# Surrogate-model predictions for known or invented materials (not simulated directly)

With ML-GGA-PBEsol, we obtain for Bi$_5$Li$_4$Se$_{10}$ (space group C2/m, #12) a shear modulus μ of 18.5 GPa.
Calculations on a (31$\bar{1}$) slab of Ba$_2$LaAg$_5$O$_6$ (space group C2/m, #12) (from the bulk band edges) with ML-r²SCAN yield an ionization potential (IP) of 4.41 eV.
Calculations on a (011) slab of Y$_4$BiAs$_2$ (space group Cmcm, #63) with ML-r2SCAN+rVV10 yield a WF of 3.30 eV.
Calculations on amorphous Si51Al38Sr11 oxynitride with 24% N with ML-r2SCAN+rVV10 (remark: a learned potential made the glass) yield an E of 116 GPa.